Surrogate-model predictions

hexagonal Nb2GaC(0001) covered by tetragonal MoSi2(110) by ML-estimated r2SCAN+rVV10 → W_sep 4.91 J/m^2